Estimates only: a machine-learned model predicted what each named method would give, and no value below is a calculation or measurement. Some random noise has been added.

The entry for the nearest-neighbour pair of the H-on-S substitution and the Zn adatom in 1L tungsten disulfide records the estimated HSE06 defect binding energy (pair and separate parts all uncharged, positive means bound) as 1.76 eV.
For the binding energy (positive if they attract) (between neutral defects) for a complex of Cl in an interstitial position and Ag in an interstitial position in Si, the estimated HSE06 value is 1.2 eV.
For the Mn–vacancy pair in diamond-cubic Ge (Fd-3m), the binding energy (positive if they attract) (between neutral defects) expected from estimated HSE06 is 1.6 eV.
Density functional theory with estimated r²SCAN+rVV10 puts the work of separation (relaxed separated slabs minus the joined interface, per unit area, with the impurity on its preferred side) for the silver(001)/W-ended tungsten carbide-structured tungsten carbide (0001) boundary decorated with 1 ML of C (remark: this method has passed no lab check, and failed one on pairs that react) at 1.8 J/m^2.
Estimated HSE06 puts the pair binding energy for neutral pair from neutral constituents (positive means attraction) for Fe on Si's site next to interstitial Ag in zinc-blende SiGe (F-43m, an ordered alloy) at about 2.0 eV.
The estimated r2SCAN data give the segregation energy (best interface site versus semiconductor bulk, negative values favour pile-up) for the Ti3Cu4/silicon(001) interface with the Bi_Si substitutional defect (remark: an idealized interface) as -1.4 eV.
Within the estimated r2SCAN approximation, the relaxed work of adhesion for the titanium nitride (001)/CuAl2-structured dinickel boride (101) stack with Mn at 7.5 atoms per nm² between the layers (remark: not checked against measurements) takes the value 2.7 J/m^2.
The estimated r2SCAN prediction for the relaxed separation work (lower of the values for leaving the impurity on the film or on the substrate) of the interface between bismuth(0001) and Al-ended 211 MAX-structured Nb2AlC(0001) containing 1.86 ML of Cl (remark: not checked against measurements) is 0.04 J/m^2.
In estimated HSE06, the binding energy (isolated defects minus complex) for neutral pair from neutral constituents associated with In on Si's site next to interstitial Zn in diamond cubic Si (Fd-3m) is about 1.7 eV.
